ML-r²SCAN predicts that NiRhIr4 in P4/mmm has an estimated band gap of 0.00 eV.